These calculated values have been blurred a little, so none is exact

| Crystal | Symmetry | Case | Method | Remark | Result |
|---|---|---|---|---|---|
| h-BN | - | nitrogen–carbon complex (N_{B}–C_{B}) | approximate DFT-HSE06 | - | (0/-1) charge transition level below the CBM 1.19 eV |
| hexagonal La2O3 | P-3m1 | oxygen–silicon complex (O_{i}–Si_{La}) | approximate DFT-HSE06 | the host may rearrange around O_i(+2) | association energy (Fermi level at the host's own trapped hole's level, positive = bound) -0.1 eV |
| c-In2O3 | - | oxygen–titanium complex (O_{i}–Ti_{In}) | approximate DFT-HSE06 | - | association energy (neutral defects, positive = bound) 0.91 eV |
| Sc2O3 | Ia-3 | Pd migration by the interstitial mechanism, bixbyite, charge 0 | approximate DFT-r2SCAN | - | 3D migration energy barrier E_m 0.43 eV |
| monoclinic HfO2 | P21/c | In on Hf's site next to Mg on Hf's site | approximate DFT-HSE06 | - | association energy (Fermi level in the middle of the gap, positive = bound) -0.35 eV |
| rhombohedral LaAlO3 | - | diffusion of interstitial palladium, q = +2 | approximate DFT-HSE06 | - | 3D migration energy barrier E_m 3.34 eV |
| wurtzite GaN | - | gallium–boron complex (Ga_{i}–B_{Ga}) | approximate DFT-HSE06 | the host may rearrange around B_Ga–Ga_i(-1) | association energy ((B_{Ga}–Ga_{i})[-1] from B_{Ga}[0] + Ga_{i}[+1] + 2 e⁻, positive = bound) 3.53 eV |
| theta-Al2O3 | - | magnesium–magnesium complex (Mg_{Al}–Mg_{Al}) | approximate DFT-HSE06 | - | association energy (neutral defects, positive = bound) 0.1 eV |
| ordered Hf0.5Zr0.5O2 | Pc | magnesium–aluminum complex (Mg_{Hf}–Al_{Hf}), ordered mixed crystal | approximate DFT-HSE06 | the host may rearrange around Al_Hf–Mg_Hf(+1); a lower state of Al_Hf–Mg_Hf(+1) may be missing; the host may rearrange around Al_Hf–Mg_Hf(0) | (+1/0) charge transition level above the VBM 0.92 eV |
| monoclinic ZrO2 | P21/c | C on O's site next to Si on Zr's site | approximate DFT-HSE06 | - | association energy ((C_{O}–Si_{Zr})[+3] from C_{O}[+3] + Si_{Zr}[0], positive = bound) 3.13 eV |
| garnet Y3Al5O12 | - | migration of the N_{O}–Va_{O} pair, q = +1 | approximate DFT-r2SCAN | - | 3D migration energy barrier E_m 1.27 eV |
| zircon-type HfSiO4 | - | silicon–aluminum complex (Si_{Hf}–Al_{Si}) | approximate DFT-HSE06 | Al_Si–Si_Hf can rearrange into a lower defect | (-1/-2) charge transition level above the VBM 5.58 eV |
| 3C-SiC | - | diffusion of interstitial silver, q = +1 | approximate DFT-r2SCAN | - | 3D migration energy barrier E_m 1.21 eV |
| wurtzite AlN | - | nitrogen–gallium complex (N_{i}–Ga_{Al}) | approximate DFT-HSE06 | - | association energy ((Ga_{Al}–N_{i})[+3] from Ga_{Al}[0] + N_{i}[+3], positive = bound) 0.55 eV |
| alpha-quartz SiO2 | P3221 | C on Si's site next to a vacancy of O | approximate DFT-HSE06 | some electrons of C_Si(-2) may be the host's own; the host may rearrange around C_Si(-2) | association energy ((C_{Si}–Va_{O})[-2] from C_{Si}[-2] + Va_{O}[0], positive = bound) 1.63 eV |
| YF3 | Pnma | Br migration by the interstitial mechanism, orthorhombic, charge +1 | approximate DFT-r2SCAN | - | migration barrier along [0 1 0] 0.9 eV |